Q: What does ML-DFT-r2SCAN give for tetragonal Li2PaUN4 (I-4m2) (remark: without LO-TO splitting)?
A: The highest-frequency Γ mode without LO–TO splitting is 612 1/cm.

Task: estimate the ML-r2SCAN+U result for TbRhO3 (P-1) (remark: without LO-TO splitting).
Answer: highest-frequency Γ mode without LO–TO splitting 642 1/cm

Q: What does ML-DFT-r2SCAN give for hexagonal La3GdMgScSiS10 (P63) (remark: without LO-TO splitting)?
A: The highest-frequency Γ mode without LO–TO splitting is 519 1/cm.

Task: estimate the ML-r2SCAN+rVV10 result for monoclinic Tl3CeY2S6 (C2/m) (remark: without LO-TO splitting).
Answer: highest-frequency Γ mode without LO–TO splitting 282 1/cm